ML-r2SCAN predicts that ScZnAl [I4mm, #107] has an estimated fundamental gap including spin–orbit effects of 0.00 eV. ML-r2SCAN predicts that La2PtAl6Nb4 [R-3m] has an estimated fundamental gap including spin–orbit effects of 0.00 eV.